Rough figures, taken from calculations and perturbed at random

When the complex formed by an Al-for-In substitution and a Mo-for-In substitution in bixbyite In2O3 is calculated with approximate hybrid DFT (HSE06), the transition level above valence band (+2/+1) is 2.25 eV.
We ran approximate hybrid DFT (HSE06) on Al on Si's site next to interstitial H in alpha-quartz SiO2 (space group P3221) and found that its transition level above valence band (+1/0) is 0.08 eV.
When antisite Si on the Hf sublattice in tetragonal HfSiO4 (space group I4_1/amd) is calculated with approximate hybrid DFT (HSE06) (remark: the host may rearrange around Si_Hf(+2)), the transition level above valence band (+2/+1) is 0.17 eV.
When the complex formed by a Ca-for-Al substitution and an Y-for-Al substitution in alpha-Al2O3 is calculated with approximate hybrid DFT (HSE06), the transition level above valence band (0/-1) is 0.87 eV.
When the complex formed by a La-for-Hf substitution and a Ta-for-Hf substitution in o-HfO2 (space group Pca2_1) is calculated with approximate hybrid DFT (HSE06), the transition level above valence band (+1/0) is 0.65 eV.
When P on Si's site next to interstitial C in 4H-SiC (space group P63mc) is calculated with approximate hybrid DFT (HSE06), the transition level above valence band (+2/+1) is 0.37 eV.
When the complex formed by an Y-for-Al substitution and a N monovacancy in AlN is calculated with approximate hybrid DFT (HSE06), the transition level above valence band (+3/+2) is 0.71 eV.
When the complex formed by a N-for-O substitution and a N-for-O substitution in rutile SnO2 (space group P4_2/mnm) is calculated with approximate hybrid DFT (HSE06), the transition level above valence band (+3/+2) is 1.62 eV.
We ran approximate hybrid DFT (HSE06) on the complex formed by a Ca-for-La substitution and a N-for-O substitution in rhombohedral perovskite LaAlO3 (remark: the host may rearrange around Ca_La–N_O(+1)) and found that its transition level above valence band (+2/+1) is 1.28 eV.
We ran approximate hybrid DFT (HSE06) on the complex formed by a Zr monovacancy and H in an interstitial position in monoclinic ZrO2 (space group P2_1/c) (remark: the host may rearrange around v_Zr–H_i(-5); v_Zr–H_i(-5) may not be converged; at or just beyond a band edge in HSE06) and found that its transition level above valence band (-3/-5) is 5.12 eV.
We ran approximate hybrid DFT (HSE06) on the complex formed by a Sc-for-Hf substitution and H in an interstitial position in monoclinic ordered Hf0.5Zr0.5O2 (space group Pc) (alloy in an ordered configuration) and found that its transition level above valence band (0/-2) is 4.16 eV.
We ran approximate hybrid DFT (HSE06) on the complex formed by a substitutional Al atom and a substitutional Al atom in Ge (remark: Al_Ge–Al_Ge(0) may not be converged) and found that its transition level above valence band (0/-1) is 0.28 eV.